{"compound": "Hf2GeO6", "space_group": "Ibam", "system": "neutral Va_O center", "method": "ML-hybrid DFT (HSE06)", "change in net spin moment caused by a single vacancy [Bohr magnetons]": 0.001}
{"compound": "Zr5YLi13N12", "space_group": "P31m", "system": "neutral Va_N center", "method": "ML-DFT (r2SCAN)", "change in net spin moment caused by a single vacancy [Bohr magnetons]": 0.000}
{"compound": "InTb2Te", "space_group": "Cmcm", "system": "neutral Va_In center", "method": "ML-DFT (r2SCAN)", "remark": "4f moments left out", "change in net spin moment caused by a single vacancy [Bohr magnetons]": -0.003}
{"compound": "Ni3V2S8", "space_group": "Pbam", "system": "neutral Va_S center", "method": "ML-DFT (r2SCAN)", "change in net spin moment caused by a single vacancy [Bohr magnetons]": 0.001}
{"compound": "Fe2TiC2", "space_group": "Immm", "system": "neutral Va_C center", "method": "ML-DFT (r2SCAN)", "change in net spin moment caused by a single vacancy [Bohr magnetons]": 0.126}
{"compound": "Ru2V", "space_group": "Cmcm", "system": "neutral Va_V center", "method": "ML-DFT (r2SCAN)", "change in net spin moment caused by a single vacancy [Bohr magnetons]": 0.005}
{"compound": "ThCe2Ca3N6", "space_group": "C2/m", "system": "neutral Va_N center", "method": "ML-DFT (r2SCAN)", "change in net spin moment caused by a single vacancy [Bohr magnetons]": 0.750}
{"compound": "Li6Mg3Sc2AlSi", "space_group": "R3m", "system": "neutral Si vacancy", "method": "ML-r2SCAN+rVV10", "change in net spin moment caused by a single vacancy [Bohr magnetons]": 0.002}
{"compound": "Sn6MgLa", "space_group": "R-3m", "system": "neutral Va_Mg center", "method": "ML-DFT (r2SCAN)", "change in net spin moment caused by a single vacancy [Bohr magnetons]": 0.002}
{"compound": "Li3AsSe3", "space_group": "P-1", "system": "neutral Va_As center", "method": "ML-r2SCAN+rVV10", "change in net spin moment caused by a single vacancy [Bohr magnetons]": 1.014}
{"compound": "KNaCr30S48", "space_group": "P2", "system": "neutral S vacancy", "method": "ML-r2SCAN+rVV10", "change in net spin moment caused by a single vacancy [Bohr magnetons]": 1.805}
{"compound": "ScGa4N5", "space_group": "R3m", "system": "neutral N vacancy", "method": "ML-DFT (r2SCAN)", "change in net spin moment caused by a single vacancy [Bohr magnetons]": 1.030}
{"compound": "CdCa5O6", "space_group": "C2/m", "system": "neutral Va_O center", "method": "ML-DFT (r2SCAN)", "change in net spin moment caused by a single vacancy [Bohr magnetons]": 0.000}
{"compound": "InAuY2", "space_group": "Fm-3m", "system": "neutral Va_In center", "method": "ML-DFT (r2SCAN)", "change in net spin moment caused by a single vacancy [Bohr magnetons]": -0.002}
{"compound": "Cr5N6", "space_group": "P63/mcm", "system": "neutral Va_N center", "method": "ML-DFT (r2SCAN)", "change in net spin moment caused by a single vacancy [Bohr magnetons]": 0.958}
{"compound": "Ba21B6N20", "space_group": "P1", "system": "neutral Va_N center", "method": "ML-DFT (r2SCAN)", "change in net spin moment caused by a single vacancy [Bohr magnetons]": 1.029}